Estimated by a model fitted to DFT

Cmcm Nb2B3(010) on P4/mmm NbRu(111) by estimated r2SCAN+rVV10 => work of separation (WoS) 4.5 J m⁻²
Na(110) on ZrSi(111) (FeB structure) by estimated r2SCAN+rVV10 (remark: this method has passed no lab check, and failed one on pairs that react) => interfacial cleavage energy 1.1 J m⁻²
film of cubic SrPd2(100) on orthorhombic antiperovskite Ba3GeO(010) by estimated r2SCAN+rVV10 (remark: this method failed a lab check: work of separation) => work of separation (WoS) 1.3 J m⁻²
film of cubic LiZn(110) on chalcopyrite ZnSnSb2(110) by estimated r2SCAN+rVV10 (remark: this method failed a lab check: work of separation) => work of separation (WoS) 1.5 J m⁻²
film of cubic VN(100) on trigonal CaZn2As2(10-11) by estimated r2SCAN+rVV10 (remark: this method failed a lab check: work of separation) => work of separation (WoS) 0.7 J m⁻²
La(111)/TiAl-terminated antiperovskite-type Ti3AlC(001) interface by estimated r2SCAN+rVV10 (remark: this method has passed no lab check, and failed one on pairs that react) => interfacial cleavage energy 2.2 J m⁻²
film of cubic BeS(100) on β-In2S3(001) by estimated r2SCAN+rVV10 => work of separation (WoS) 0.5 J m⁻²
film of cubic ScS(100) on cubic Cu3Au(100) by estimated r2SCAN+rVV10 => work of separation (WoS) 1.6 J m⁻²
Fm-3m MgS(100) on F-43m GaSb(110) by estimated r2SCAN+rVV10 => work of separation (WoS) 0.2 J m⁻²
film of C15 ZrW2(110) on cubic YPo(100) by estimated r2SCAN+rVV10 => work of separation (WoS) 2.5 J m⁻²
Cmcm Pd3Te2(110) on P63/mmc PtSn(10-11) by estimated r2SCAN+rVV10 => work of separation (WoS) 2.1 J m⁻²
Cmcm CrB(021) on I4/mmm NbGa3(101) by estimated r2SCAN+rVV10 => work of separation (WoS) 4.4 J m⁻²
film of tetragonal Mo5Si3(110) on tetragonal W2B(211) by estimated r2SCAN+rVV10 => work of separation (WoS) 4.8 J m⁻²
Zn(0001) on SrVO3(110) (cubic perovskite structure) by estimated r2SCAN+rVV10 (remark: this method has passed no lab check, and failed one on pairs that react) => interfacial cleavage energy 0.7 J m⁻²
Cu3Au(111)/Mo-terminated rhombohedral MoB2-type MoB2(0001) interface by estimated r2SCAN+rVV10 (remark: this method has passed no lab check, and failed one on pairs that react) => interfacial cleavage energy 3.8 J m⁻²
Pm-3m CoAl(100) on Fm-3m CaSe(100) by estimated r2SCAN+rVV10 (remark: this method failed a lab check: work of separation) => work of separation (WoS) 2.1 J m⁻²
film of rhombohedral Ni3Se2(10-11) on CrB-type TaB(111) by estimated r2SCAN+rVV10 => work of separation (WoS) 2.5 J m⁻²
Ba(110)/fluorite-type BaF2(111) interface by estimated r2SCAN+rVV10 (remark: this method failed a lab check: a work of adhesion's change between two substrates) => interfacial cleavage energy 0.4 J m⁻²
film of B27-TiB(101) on hcp Os(10-11) by estimated r2SCAN+rVV10 => work of separation (WoS) 5.6 J m⁻²
film of orthorhombic SrCaGe(001) on cubic Rb2S(111) by estimated r2SCAN+rVV10 => work of separation (WoS) 0.4 J m⁻²
Pm-3m NbO(110) on Cmcm Fe3Al2Si4(010) by estimated r2SCAN+rVV10 => work of separation (WoS) 2.6 J m⁻²
film of hexagonal Pd2Si(11-21) on orthorhombic LaGaO3(110) by estimated r2SCAN+rVV10 (remark: this method failed a lab check: work of separation) => work of separation (WoS) 1.2 J m⁻²
film of monoclinic MoO2(10-1) on cubic K2Pt(110) by estimated r2SCAN+rVV10 (remark: this method failed a lab check: work of separation) => work of separation (WoS) 0.9 J m⁻²
film of hexagonal Pt2B(0001) on tetragonal Ta2Si(211) by estimated r2SCAN+rVV10 => work of separation (WoS) 4.4 J m⁻²